At the ML-r2SCAN+rVV10 level, Tl2Sb4Te (R-3m) shows an estimated band gap of 0.00 eV.
According to ML-r2SCAN+U, K3 Ni1 O8 Pd3 (No. 12) has a rigidity modulus of 39.3 GPa.
At the ML-r2SCAN+rVV10 level, Ge3 Mn6 Pb6 S2 Se18 (No. 115) shows a bulk modulus of 38.9 GPa.
According to ML-r2SCAN+rVV10, amorphous Ge15Sb37Si15Te33 (remark: a learned potential made the glass) has a density of 5.35 g/cm³.
At the ML-r2SCAN+rVV10 with HSE06 band edges level, a rock-salt LiF(100)/cubic Mg2Sn(110) heterostructure shows a barrier height for holes going from LiF to Mg2Sn of -7.06 eV.
According to ML-r2SCAN+rVV10, tetragonal AlInAs2(100) [zincblende (110)] covered by trigonal HfS2(0001) (remark: this method failed a lab check) has a work per unit area to separate the interface into two free surfaces of 0.21 J/m^2.
At the ML-HSE06 + SOC level, the Mg0.6875Cd0.3125S/Ga0.5625In0.4375P interface, coherently strained to (001)-oriented Si (remark: this method failed a lab check) shows a barrier height for holes going from Cd0.3125Mg0.6875S to In0.4375Ga0.5625P of -1.61 eV.
At the ML-r2SCAN level, Ca1 Cr3 Te4 (No. 215) shows an estimated band gap of 0.00 eV.
According to ML-r2SCAN+rVV10 with HSE06 band edges, Bi vacancy in BiIn3Se4 (Cc) (in the growth that favours it most) (remark: further charges may be stable) has a defect formation energy E^f for a mid-gap Fermi level of 0.38 eV.
At the ML-r2SCAN level, the Mg1 N5 Ti4(2 0 -1) surface (No. 12) shows a work function Φ of 2.77 eV.
According to ML-r2SCAN, Cu1 Er1 Pb1 Se3 (No. 62) (at T = 300 K) has a κ_lat without phonon-isotope scattering of 0.65 W m⁻¹ K⁻¹.
At the ML-r2SCAN level, a crystalline NbYN2/amorphous HfSiO4 stack (remark: a learned potential made the glass; this method failed a lab check) shows an EWF of 3.73 eV.
According to ML-r2SCAN+rVV10, BiOI monolayer on a TiS2 electrode has an unrelaxed work of separation W_sep of 0.23 J/m^2.
According to ML-r2SCAN+U, Cr3 Ni1 O24 P6 Pu2 (No. 1) has a bulk modulus of 142 GPa.
At the ML-HSE06 + SOC level, the Ga0.6875Al0.3125As/In0.4375Ga0.5625As0.9375P0.0625 interface, coherently strained to (001)-oriented GaAs (remark: this method failed a lab check) shows a barrier height for electrons going from Al0.3125Ga0.6875As to In0.4375Ga0.5625As0.9375P0.0625 of -0.56 eV.
At the ML-r2SCAN level, the Ag1 Al3 As2 S2(0 0 1) surface (No. 115) (from the bulk band edges) shows an ionization potential of 5.11 eV.
According to ML-r2SCAN with HSE06 band edges, the α-Ga2O3(0001)/ErPt2 interface (remark: this method failed a lab check; 4f levels left out) has an n-type Schottky barrier of 0.29 eV.
According to ML-r2SCAN with HSE06 band edges, F_{i} in F6 Si1 Sr1 (No. 132) (growth conditions most conducive to defect formation) (remark: further charges may be stable) has a defect formation energy E^f for a mid-gap Fermi level of 0.55 eV.
According to ML-HSE06, Br3 Zn1 (No. 2) has an estimated band gap of 2.99 eV.
According to ML-r2SCAN, bromine in molybdenum at 650 K has a ΔG_seg at grain boundaries of -1.74 eV.
According to ML-r2SCAN+rVV10 with HSE06 band edges, the B2 HoMg(100)/tetragonal AlInAs2(001) [zincblende (100)] interface (remark: this method failed a lab check; 4f levels left out) has an n-type Schottky barrier of 0.46 eV.
At the ML-r2SCAN level, the As1 Cu1 Pd2(1 1 0) surface (No. 225) shows a work function Φ of 4.81 eV.
According to ML-r2SCAN, amorphous SiO2/HfO2 with an oxide layer of 75% Ta and 25% C (remark: a learned potential made the glass; this method failed a lab check; the HfO2 is largely crystalline) has a change in threshold voltage of -0.316 V.
According to ML-r2SCAN with HSE06 band edges, Al on Ni's site in Ni3Al2Ge3O12 (C2/m) (remark: further charges may be stable) has a (0/-) acceptor level above the valence band of 4.41 eV.